Machine-learning estimates, not calculations

Compound; Theory; Remark; Ideal work of separation [J/m²]
In(101) coating on fluorite-structured PbF2(111); ML-r2SCAN+rVV10; this method failed a lab check: a work of adhesion's change between two substrates; 0.46
Sb(01-15) (R-3m) deposited on Nb2O5(001) (C2/c); ML-r2SCAN+rVV10; this method failed a lab check: work of separation; 0.31